| Crystal | Symmetry | System | Functional | Remark | Result |
|---|---|---|---|---|---|
| YTa4Mo2Pt6 | Cm | (010) surface | ML-DFT-PBEsol | - | electron work function 4.37 eV |
| Pb0.5Sr0.5HfO3/Ba0.5Sr0.5Hf0.25Ti0.75O3 heterojunction, coherently strained to (001)-oriented BaSn0.5Ge0.5O3 | - | - | an ML model of a dielectric-dependent hybrid with spin–orbit coupling | this method failed a lab check | conduction band step from the first layer to the second layer -1.31 eV |
| Fe4Ga3Ge(100) surface | P4/mmm | - | ML-DFT-r2SCAN | - | electron work function 4.38 eV |
| Sr2Li5MnPd17Au5 | Pmmm | - | ML-DFT-r2SCAN | - | bulk modulus B0 116 GPa |
| CsKSeS | C2/c | - | ML-DFT-r2SCAN | - | ε∞ (r2SCAN) 3.39 |
| La2Cr3O12 | Fddd | neutral vacant oxygen site (Va_O), O-rich | ML-DFT-r2SCAN | - | ΔEf 3.13 eV |
| amorphous NbN0.65O1.52/Ge stack | - | - | ML-r²SCAN with hybrid band edges | a learned potential made the glass; this method failed a lab check | conduction band step from the semiconductor to the insulator 0.65 eV |
| crystalline Ti3Al/amorphous HfO2 interface | - | - | ML-DFT-r2SCAN | a learned potential made the glass | unrelaxed W_sep 4.02 J/m2 |
| Si4H12C4BrNO3 | C2/m | - | ML-r²SCAN+rVV10 | - | bulk modulus B0 12.4 GPa |
| Mn3Al10VRu6(0001) surface | R-3 | - | ML-DFT-r2SCAN | - | surface energy γ 2.04 J/m2 |
| melt-quenched amorphous Hf–Sc–O–N (24.7 at.% Hf, 14.5 at.% Sc, 40.1 at.% O and 20.7 at.% N) | - | - | ML-r²SCAN+rVV10 | a learned potential made the glass | E-modulus 155 GPa |
| Ba2SrTa2As4 | C2/m | - | ML-DFT-r2SCAN | - | formation energy per atom -0.98 eV/atom |
| Rh4Ir3 | R-3m | - | ML-DFT-r2SCAN | - | bulk modulus B0 325 GPa |
| Co6B | P2_1/m | - | ML-DFT-r2SCAN | - | electron-phonon resistivity at 300 K 20.6 uOhm cm |
| Sr6Bi3S(110) surface | Cmc2_1 | - | ML-r²SCAN+rVV10 | - | electron work function 2.66 eV |
| ErS deposited on SiGe(100) | - | - | ML-r²SCAN with HSE06 band edges | this method failed a lab check; 4f levels left out | Schottky barrier height for electrons 0.78 eV |
| SiS | C2 | - | ML-r²SCAN+rVV10 | - | effective mass of electrons 0.49 m0 |
| KMn2Se2 | I4/mmm | - | ML-DFT-r2SCAN | - | effective mass of electrons 2.22 m0 |
| NiPt8 | I4/mmm | - | ML-DFT-PBEsol | - | predicted electronic band gap 0.00 eV |
| WMoTe2Se2 | P-6m2 | Sb on Te's site | ML-r²SCAN+rVV10 with HSE06 band edges | further charges may be stable | acceptor level (0/−1) above Ev 0.29 eV |
| Y2Pt2Al | C2/c | Y_i migration, path: the easiest | ML-r²SCAN on a learned potential's paths | - | migration barrier 0.65 eV |
| Ga3Si6N11 | P-62m | - | ML-DFT-r2SCAN | - | predicted electronic band gap 2.79 eV |
| IrGe(011) contact on SrTa4O11(10-12) | - | - | ML-r²SCAN+rVV10 with HSE06 band edges | this method failed a lab check | Schottky barrier height for electrons 1.46 eV |
| Sr2Si | Pnma | aluminum dopant on a silicon site (Al_Si) | ML-r²SCAN with HSE06 band edges | further charges may be stable | acceptor level (0/−1) above Ev 0.54 eV |